Surrogate-model predictions:

## amorphous Ge-Ta-O (cation ratio Ge:Ta = 89:11)
ML-r2SCAN+rVV10 results
remark: a learned potential made the glass
density: 4.10 g/cm³

## InAlO3 (P2_1/m), copper interstitial defect, growth conditions giving the lowest defect formation energy
ML-r2SCAN with HSE06 band edges results
remark: further charges may be stable
formation energy with Fermi level in mid gap: 1.33 eV

## TiO(NO3)2 (titanyl nitrate) (P-3), oxygen vacancy diffusion, ion charge: -2, path: the easiest
ML-r2SCAN on a learned potential's paths results
migration barrier: 0.67 eV

## Fe2Pd9In (P4/mmm), (001) surface
ML-r2SCAN results
surface energy: 1.61 J/m²

## InAs/Ga0.875Al0.125P heterojunction, (001) orientation, at the in-plane lattice constant of GaAs0.75P0.25
ML-HSE06 + SOC results
remark: this method failed a lab check
hole barrier from the first layer into the second: 0.82 eV

## amorphous Se-As-In (40 at.% As and 3 at.% In, balance Se)
ML-r2SCAN+rVV10 results
remark: a learned potential made the glass
density: 4.52 g/cm³

## amorphous aluminum silicon yttrium oxide (Al0.58Si0.32Y0.1O1.66)
ML-r2SCAN with HSE06's shift results
remark: a learned potential made the glass; this method failed a lab check
estimated Tauc gap: 6.23 eV

## Bi7GaV24O72 (C2)
ML-r2SCAN results
mean electron effective mass: 7.1 electron masses